Estimates from a network trained on simulations for materials that may not exist (not calculations):

Calculations on the (110) surface of tetragonal MnTi<sub>2</sub>Sc (I4/mmm, No. 139) with ML-r2SCAN yield a surface energy of 1.50 J/m2.